Task: estimate the ML-r2SCAN+rVV10 result for RbIn4Bi2Pd7 (C2/m).
Answer: estimated bandgap 0.00 eV

Q: What does ML-r²SCAN give for the (0001) surface plane of Cu3 Ga1 Pt2 (R$\bar{3}$m)?
A: The E$_{ad}$ of S using r²SCAN is -1.13 eV.

Task: estimate the ML-r²SCAN result for Pr1 Sb12 Ti4 (Im$\bar{3}$).
Answer: compression modulus 72 GPa

Q: What does ML-r²SCAN give for a Mo$_3$Ga contact to BP(110)?
A: The interface energy is 1.97 J/m².

Q: What does ML-r2SCAN+rVV10 give for Ti$_2$N(111) covered by Al(111) (remark: this method failed a lab check)?
A: The work of separation is 2.37 J/m².

Task: estimate the ML-r2SCAN+rVV10 result for Ge$_{0.11}$Sb$_{0.08}$Te$_{0.06}$Se$_{0.75}$ glass (remark: a learned potential made the glass).
Answer: ΔE$_f$ -0.05 eV per atom

Q: What does ML-r2SCAN+rVV10 give for 2L-CoSe (remark: this method failed a lab check)?
A: The work of separation is 0.380 J/m².

Task: estimate the ML-r²SCAN result for Pd12 Ti1 V3 (P4/mmm).
Answer: ω$_p$ 2.87 eV

Task: estimate the ML model of a dielectric-dependent hybrid + spin-orbit coupling result for the β-AlGaO$_3$/β-(Al$_x$Ga$_{1-x}$)$_2$O$_3$ (x = 0.375) heterojunction (substrate: β-Al$_{1.25}$Ga$_{0.75}$O$_3$($\bar{2}$01)) (remark: this method failed a lab check).
Answer: ΔE$_v$ (first layer relative to the second layer) -0.08 eV

Task: estimate the ML-r2SCAN with HSE06 band edges result for Mn on Zn's site in Cs3ZnH5 (I4/mcm) (remark: further charges may be stable).
Answer: E(0/-1) - E$_{VBM}$ 3.58 eV

Task: estimate the ML-r²SCAN result for Ba2RhCu (P21/m).
Answer: shear elastic modulus 11.5 GPa

Q: What does ML-r²SCAN give for Er2O2Se (P-3m1)?
A: The effective mass of holes is 0.77 m0.

Task: estimate the ML-r²SCAN result for Ba1 O3 Pt1 (C2/m).
Answer: compression modulus 91 GPa

Task: estimate the ML-r²SCAN result for a single selenium impurity atom in A15 Mo.
Answer: solution energy E$_{sol}$ (elemental solute reference) 0.96 eV

Task: estimate the ML-r²SCAN result for Al2 Fe4 Ge1 Si2 (C2/m).
Answer: shear elastic modulus 95 GPa

Task: estimate the ML-HSE06 result for an Y-on-Ga substitution ($\mathrm{Y_{Ga}}$) in Al3 Ga1 P4 (Pmn2$_1$) (remark: further charges may be stable).
Answer: E(0/-1) - E$_{VBM}$ 2.61 eV

Q: What does ML-HSE06 + spin-orbit coupling give for the AlAs$_{1-x}$P$_x$ (x = 0.625)/Hg$_x$Zn$_{1-x}$Se (x = 0.1875) heterojunction (substrate: Si$_{0.21875}$Ge$_{0.78125}$(110)) (remark: this method failed a lab check)?
A: The ΔE$_v$ (first layer relative to the second layer) is -0.04 eV.

Q: What does ML-r2SCAN+rVV10 give for the (110) surface of TlInGe2O6 (C2/c)?
A: The ionization energy is 6.81 eV.

Q: What does ML-DD-RSH-CAM give for an Y-on-K substitution ($\mathrm{Y_{K}}$) in H1 K1 (Fm$\bar{3}$m) (remark: further charges may be stable)?
A: The E(+1/0) - E$_{VBM}$ is 5.36 eV.

Task: estimate the ML-r²SCAN result for orthorhombic BaSi$_2$O$_5$.
Answer: static k value 7.5

Q: What does ML-r2SCAN+rVV10 give for As3 Ga1 Nb4 Pd4 (Pmm2)?
A: The shear elastic modulus is 67 GPa.

Q: What does ML-r2SCAN-L give for Ge2 In1 Mo4 Ni2 (Fddd)?
A: The estimated bandgap is 0.00 eV.

Task: estimate the ML-r²SCAN result for RaCrOs3O10 (R-3).
Answer: high-frequency dielectric constant ε$_∞$ (r2SCAN) 11.5

Task: estimate the ML-r2SCAN+rVV10 with HSE06 band edges result for Pnma GdAlO$_3$(110) with a P4/nmm SmSF(001) overlayer (remark: 4f levels left out).
Answer: ΔE$_v$ (film relative to the substrate) 1.52 eV